# Neural-network predictions for real and hypothetical materials

Compound & Space group & Method & ρλ figure of merit along the worst transport axis [×10⁻¹⁶ Ω m²] \\
\hline
MgAl$_6$Y$_5$ & Pmma, No. 51 & ML-DFT-r2SCAN & 32.6 \\
Zr4SrAu2Zn & R-3m & ML-DFT-r2SCAN & 48.9 \\
Sc4AuPt3 & Pmm2 & ML-DFT-r2SCAN & 24.2 \\
Y$_8$LaP$_3$S$_4$ & R$\bar{3}$m, No. 166 & ML-r2SCAN+rVV10 & 24.6 \\
Ca$_2$GaNi$_2$Au & P6$_3$/mmc, No. 194 & ML-DFT-r2SCAN & 20.9 \\
Ba$_3$Sr$_3$Ca$_4$YGe & Immm, No. 71 & ML-DFT-r2SCAN & 103 \\
Ba$_5$LaSn$_4$ & P4/mmm, No. 123 & ML-DFT-r2SCAN & 222 \\
Mo$_3$Ge$_2$ & P4/m, No. 83 & ML-DFT-r2SCAN & 21.2 \\